# Values estimated by a neural network

## rhombohedral SmOCl(10-14) surface (R-3m), from the bulk band edges
ML-r²SCAN+rVV10 results
remark: 4f levels left out
electron affinity (EA): 2.23 eV

## cubic Rb2ZrF6 (rubidium zirconium fluoride) (Fm-3m), (1 1 0) surface, from the bulk band edges
ML-hybrid DFT (HSE06) results
electron affinity (EA): 1.26 eV

## CuMoO4 (P-1), (001) surface, from the bulk band edges
ML-DFT (r2SCAN) results
electron affinity (EA): 6.16 eV

## CdZnSe2 (Cm), (30-1) surface, from the bulk band edges
ML-DFT (r2SCAN) results
electron affinity (EA): 4.56 eV

## tetragonal Y2MoO6 (yttrium molybdenum oxide) (P4_2/mnm), (1 0 1) surface, from the bulk band edges
ML-hybrid DFT (HSE06) results
electron affinity (EA): 3.88 eV

## hexagonal MgRu2O6 (magnesium ruthenium oxide) (P6_3/mcm), (10-10) surface, from the bulk band edges
ML-hybrid DFT (HSE06) results
electron affinity (EA): 5.81 eV

## orthorhombic Na4Re6(CN)4S9(0 1 0) surface (P2_12_12_1), from the bulk band edges
ML-hybrid DFT (HSE06) results
electron affinity (EA): 3.28 eV

## cubic Mg2Ti3O8 (magnesium titanium oxide) (P4_332), (2 1 0) surface, from the bulk band edges
ML-DFT (r2SCAN) results
electron affinity (EA): 3.90 eV

## hexagonal InS (indium sulfide) (P6_3mc), (0001) surface, from the bulk band edges
ML-hybrid DFT (HSE06) results
electron affinity (EA): 4.59 eV

## tetragonal Mg3Hf2O7 (magnesium hafnium oxide) (I4/mmm), (1 0 0) surface, from the bulk band edges
ML-DFT (r2SCAN) results
electron affinity (EA): 1.64 eV

## orthorhombic MnAsO4(1 1 0) surface (Pnma), from the bulk band edges
ML-r²SCAN+U results
electron affinity (EA): 6.94 eV

## monoclinic Mg2BeHg2GeTe6(1 0 1) surface (Cc), from the bulk band edges
ML-r²SCAN+rVV10 results
electron affinity (EA): 4.31 eV

## trigonal BiGaSeO6(11-20) surface (P312), from the bulk band edges
ML-DFT (r2SCAN) results
electron affinity (EA): 4.48 eV

## hexagonal Cs3Nb3O6(YO3)2(10-11) surface (P-62m), from the bulk band edges
ML-hybrid DFT (HSE06) results
electron affinity (EA): 1.62 eV

## tetragonal BeAl2CeN4 (beryllium aluminum cerium nitride) (I-42m), (1 0 2) surface, from the bulk band edges
ML-DFT (r2SCAN) results
electron affinity (EA): 3.22 eV

## triclinic Te4O3(RuO4)2(0 0 1) surface (P-1), from the bulk band edges
ML-r²SCAN+U results
electron affinity (EA): 4.37 eV